# Values estimated by a neural network (not calculations)

With an ML model of a dielectric-dependent hybrid + SOC, we obtain for Sr0.5Pb0.5Zr0.75Ti0.25O3/LaLu0.5Al0.5O3 grown on PrScO3(001) (remark: this method failed a lab check) a valence band offset ΔEv (positive if lower in LaAl0.5Lu0.5O3) of 0.6 eV.